Approximate values from a learned model for real and hypothetical materials (not calculations):

When the PrTa3O9 (102) surface [P21/m] is calculated with ML-r²SCAN, the surface energy is 1.01 J/m2. We ran ML-r²SCAN on CuSr2PS4 [Pmn21] and found that its estimated band gap is 1.76 eV. We ran ML-r2SCAN+rVV10 on Re(0001)/BeAl2O4(101) (olivine type) (remark: this method failed a lab check) and found that its work of separation is 1.49 J/m². We ran an ML model of a dielectric-dependent hybrid + SOC on AgSbO3/BiAlO3 on Na0.5Ag0.5SbO3(001) (remark: this method failed a lab check) and found that its hole barrier from the first layer into the second is 0.02 eV. When Ta5Si3 on AlN(0001) is calculated with ML-r2SCAN with HSE06 band edges (remark: this method failed a lab check), the electron barrier is 2.52 eV. When amorphous Co74Y24W2 is calculated with ML-r²SCAN (remark: a learned potential made the glass), the density is 7.34 g/cm³. We ran ML-r2SCAN+rVV10 with HSE06 band edges on Pd(001)/SiC(10−10) (4H structure) and found that its electron barrier is 1.95 eV. We ran ML-r2SCAN, quasi-harmonic to first order on H4Sc [Immm] and found that its mean linear thermal expansion at 300 K by r2SCAN is 16.4 10⁻⁶/K. When amorphous (Ta2O5)0.887(ZrO2)0.113 is calculated with ML-r2SCAN+rVV10 (remark: a learned potential made the glass), the formation energy is -3.06 eV/atom. We ran ML-r²SCAN on the LaSn3/F-terminated diamond(110) metal-semiconductor junction and found that its interface energy is -4.62 J/m². We ran ML-GW (G₀W₀@r2SCAN) on ordered MgTe0.25S0.75 [I-42m] and found that its estimated band gap is 4.49 eV. When amorphous Ge46As28Se26 is calculated with ML-r2SCAN with HSE06's shift (remark: a learned potential made the glass; this method failed a lab check), the estimated Tauc gap is 0.59 eV.